Estimated by a model fitted to DFT

surrogate HSE06 gives Si on Zn's site next to interstitial Li in wurtzite ZnO an energy released by the reaction Si_Zn(+2) + Li_i(+1) → Si_Zn–Li_i(+3) of -1.03 eV.
estimated HSE06 predicts that B on In's site next to O on P's site in zinc-blende InP has a binding energy (positive if they attract) (B_In(0) + O_P(0) → B_In–O_P(0)) of 0.36 eV.
ML-HSE06 predicts that a Li interstitial next to a Li atom at an interstitial site in β-Ga2O3 has a binding energy, neutral complex from neutral partners of -0.19 eV.
estimated HSE06 predicts that the Ni_i defect paired with Lu occupying one Sn site at nearest-neighbour distance in rutile SnO2 (space group P42/mnm) has a binding energy (positive if they attract) (Lu_Sn(0) + Ni_i(+2) → Lu_Sn–Ni_i(+2)) of 1.19 eV.
estimated HSE06 gives the nearest-neighbour configuration of substitutional Y on the W site and a single Ge atom replacing W in 2H-WS2 (space group P63/mmc) an energy lowering upon pairing, Ge_W(-2) + Y_W(-1) → Ge_W–Y_W(-3) of -0.62 eV.
surrogate HSE06 gives one Sc atom in place of a host Hf atom next to substitutional Sn on the Hf site in HfO2 (space group Pca21) a fixed-charge binding energy (q = +1) of 0.12 eV.
surrogate HSE06 predicts that a vacancy of Y next to interstitial Li in cubic Y2O3 has an association energy for v_Y(0) + Li_i(+1) → v_Y–Li_i(+1) of 1.31 eV.
ML-predicted HSE06 predicts that a tellurium atom occupying a silicon site next to an extra, interstitial manganese atom in silicon has a binding energy (attraction positive) for Te_Si(+1) + Mn_i(0) → Te_Si–Mn_i(+1) of 0.92 eV.
ML-estimated HSE06 gives arsenic substituting for oxygen next to tantalum substituting for indium in bixbyite In2O3 a fixed-charge binding energy for As_O(+3) + Ta_In(+2) → As_O–Ta_In(+5) of -1.5 eV.
ML-HSE06 predicts that Li on La's site next to Si on Al's site in rhombohedral perovskite LaAlO3 has a binding energy (positive if they attract) (Li_La(-2) + Si_Al(+1) → Li_La–Si_Al(-1)) of 0.4 eV.
surrogate HSE06 predicts that gallium substituting for arsenic next to a cobalt atom at an interstitial site in zinc-blende GaAs has a binding energy of the pair in charge state +1 of 0.59 eV.
ML-estimated HSE06 hybrid DFT gives Sc on C's site next to interstitial vanadium (V, which isn't a vacancy) in C (space group Fd-3m) a pairing energy for EF at midgap (isolated defects minus complex) of 3.05 eV.
ML-estimated HSE06 predicts that N on O's site next to Sc on Zr's site in ZrSiO4 (space group I41/amd) has a binding energy (positive if they attract) (N_O(+2) + Sc_Zr(-1) → N_O–Sc_Zr(+1)) of 1.07 eV.
surrogate HSE06 predicts that the Ge-on-Zn substitution and the C interstitial side by side in ZnTe (space group F-43m) has an energy gain upon Ge_Zn(+1) + C_i(0) → Ge_Zn–C_i(+1) of 0.93 eV.
surrogate HSE06 predicts that the nearest-neighbour configuration of one F atom in an interstitial position and Li at an interstitial site in wurtzite GaN (space group P63mc) has a binding energy (positive if they attract) (F_i(+1) + Li_i(+1) → F_i–Li_i(+2)) of 0.01 eV.
ML-HSE06 gives a vacancy of Si next to interstitial Co in orthorhombic Si2N2O a binding energy of the -1 complex of 4.21 eV.
surrogate HSE06 predicts that a boron atom occupying a silicon site paired with a sodium atom at an interstitial site in zinc-blende SiGe (an ordered alloy) has a binding energy with pair and constituents neutral of 1.44 eV.
ML-estimated HSE06 predicts that the S_Ge-Te_Ge complex in germanium has an association energy for S_Ge(0) + Te_Ge(+2) → S_Ge–Te_Ge(+2) of 1.47 eV.
ML-predicted HSE06 gives the Cl_C-F_i complex in 3C-SiC (space group F-43m) a binding energy associated with Cl_C(+1) + F_i(-1) → Cl_C–F_i(0) of 1.3 eV.
surrogate HSE06 predicts that substitutional Al on the Ga site directly beside Ta at a site normally held by Zn in InGaZnO4 (space group P2/m) (an ordered alloy) has a binding energy (positive if they attract) (Fermi level at the conduction band's bottom) of 0.05 eV.
surrogate HSE06 predicts that the nearest-neighbour configuration of substitutional Mg on the B site and a single B vacancy in h-BN (space group P63/mmc) has a stabilization energy of the pair in Mg_B(+1) + v_B(0) → Mg_B–v_B(+1) of 4 eV.
ML-predicted HSE06 predicts that Zr on B's site next to a vacancy of As in c-BAs has a binding energy (positive if they attract) (between neutral defects) of 3.23 eV.
ML-estimated HSE06 gives an Y atom occupying an Al site paired with a Co_i interstitial in wurtzite AlN (space group P63mc) a binding energy of the +2 complex of 0.27 eV.
estimated HSE06 predicts that the As_Ti-Y_Ti complex in anatase TiO2 has a binding energy (Fermi level at the conduction band's bottom) of 0.09 eV.
estimated HSE06 predicts that the nearest-neighbour pair of the La_Al substitutional defect and Cr at an interstitial site in corundum (Al2O3) has a binding energy (attraction positive) for La_Al(0) + Cr_i(+2) → La_Al–Cr_i(+2) of 0.42 eV.
ML-predicted HSE06 predicts that a complex of substitutional In on the Zn site and the F_i defect at nearest-neighbour separation in zinc-blende ZnSe has a neutral complex dissociation energy of 2.7 eV.
ML-estimated HSE06 predicts that the Hf_In-Mg_Ga complex in In0.5Ga0.5As, with In and Ga in alternate (001) planes (the real alloy is mostly random) has a neutral-state association energy of 0.91 eV.
ML-HSE06 predicts that Al on Zr's site next to interstitial Li in HfZrO4 (space group Pc) (an ordered alloy) has a pair binding energy (Al_Zr(0) + Li_i(+1) → Al_Zr–Li_i(+1)) of 0.56 eV.
ML-estimated HSE06 predicts that Zn in place of one Ce atom beside Sr on the Ce site in fluorite CeO2 has a pair binding energy (Sr_Ce(-2) + Zn_Ce(-2) → Sr_Ce–Zn_Ce(-4)) of -0.12 eV.
ML-estimated HSE06 predicts that a nearest-neighbor pair of Y on the Zn site and F substituting for S in zinc-blende ZnS has a binding energy (positive if they attract) (Fermi level at the conduction band's bottom) of 1.32 eV.
surrogate HSE06 predicts that Ga at a site normally held by O with substitutional La on the Sc site as its nearest neighbour in cubic Sc2O3 has a binding energy (positive if they attract) (Ga_O(+5) + La_Sc(0) → Ga_O–La_Sc(+5)) of 0.43 eV.
estimated HSE06 gives a Be atom at an interstitial site beside a F atom occupying an O site in monoclinic ZrO2 (space group P21/c) a binding energy (positive if they attract) (between neutral defects) of 0.33 eV.